Machine-learned estimates follow: all values approximate what the named method would give, and none is a calculation or measurement. Some random noise has been added.

Our ML-estimated HSE06 estimate of the interstitial binding energy (relative to the existing neutral cluster and a distant neutral interstitial, positive if bound) for a dopant-vacancy complex of composition Zn2V in germanium with the Li_i defect attached is 1.7 eV.
The ML-estimated HSE06 binding energy (drop in energy from two distant neutral defects to one neutral pair) for a single Ag atom replacing Si and one Zr atom in an interstitial position on neighbouring sites in SiGe (F-43m) is about 2.25 eV.
Estimated sequential binding energy (energy with which the preformed neutral cluster holds one further neutral interstitial) for an interstitial Nb atom held at a vacancy decorated with one Mg on adjacent substitutional sites in Ge (ML-estimated HSE06): 2.2 eV.
With exchange and correlation described by ML-estimated HSE06, the trap binding energy (last interstitial only, all species neutral, positive if trapped) for interstitial Al bound to the vacancy-dopant cluster TeV in germanium is about 4.66 eV.
The ML-estimated HSE06 defect binding energy (pair and separate parts all uncharged, positive means bound) for substitutional vanadium on the Si site directly beside the C_Si substitutional defect in Si is 1.2 eV.
This section concerns SiGe with Se substituting for Si sitting right next to one Se atom in place of a host Ge atom (remark: all defects neutral), whose pairwise binding energy in ML-estimated HSE06 is 1.8 eV.
Based on ML-estimated HSE06, the pairwise binding energy for a complex of Bi substituting for Si and Br substituting for Si at nearest-neighbour separation in silicon (remark: all defects neutral) is estimated at 1.03 eV.
With exchange and correlation described by ML-estimated HSE06, the trapping energy (energy released when the neutral cluster binds one more neutral interstitial) for a vacant site bordered by one Ga in substitutional positions in Ge (Fd-3m) with an interstitial Ag atom attached is 3.6 eV.
Method: ML-estimated HSE06; property: overall binding energy; structure: a vacancy decorated with one In and three Sn on adjacent substitutional sites in Si (remark: all defects neutral); value: about 4.19 eV.
This section concerns a defect pair in SiGe with a single B interstitial next to the Fe interstitial (remark: all defects neutral), whose defect-defect binding energy in ML-estimated HSE06 is 2.4 eV.
In the ML-estimated HSE06 description of a monovacancy with two P and two Sn substituted in its first shell in germanium, the vacancy-dopant cluster binding energy (amount by which the neutral cluster lies below all its isolated neutral parts) is 3.7 eV.
Note on the defect in Ge (Fd-3m) made by adding interstitial Mo to the AsV complex: trapping energy (energy released when the neutral cluster binds one more neutral interstitial) with ML-estimated HSE06 is 3.3 eV.
For reference, the ML-estimated HSE06 binding energy (neutral pair relative to its separate neutral parts, positive if bound) for a single Fe interstitial adjacent to an interstitial O atom in SiGe (F-43m) is about 0.65 eV.
If you need the defect binding energy (pair and separate parts all uncharged, positive means bound) for one Na atom in place of a host Ge atom paired with Sc occupying one Si site at nearest-neighbour distance in SiGe, ML-estimated HSE06 gives 2.6 eV.
Note that the ML-estimated HSE06 pair binding strength (energy by which the neutral pair lies below its separate neutral constituents) for one W atom in an interstitial position and Ba occupying one Ge site on neighbouring sites in SiGe is 2.3 eV.
ML-estimated HSE06 puts the pair dissociation energy (energy needed to split the neutral pair into isolated neutral defects) for substitutional Se as a nearest neighbour of substitutional W in Ge (Fd-3m) at 1.4 eV.
